Crystal  Functional  Remark  n-type Schottky barrier [eV]
ZrRu on InAlP2(110)  ML-r²SCAN with HSE06 band edges  this method failed a lab check  0.92
YPd3/SiGe(110) Schottky junction  ML-r²SCAN with HSE06 band edges  this method failed a lab check  0.73
MoNi4/InAlP2(110) Schottky junction  ML-r²SCAN with HSE06 band edges  this method failed a lab check  1.06
Sc2Sb/4H-SiC(000-1) Schottky junction  ML-r²SCAN with HSE06 band edges  this method failed a lab check  1.17
ScIn3/boron phosphide (110) Schottky junction  ML-r²SCAN with HSE06 band edges  this method failed a lab check  1.29
TiPt3/diamond(111) Schottky junction  ML-r²SCAN with HSE06 band edges  this method failed a lab check  4.22
PtZn/zinc oxide (0001) Schottky junction  ML-r²SCAN with HSE06 band edges  this method failed a lab check  0.23
RhSn/silicon(001) Schottky junction, with Se segregation  ML-r²SCAN with HSE06 band edges  this method failed a lab check  0.48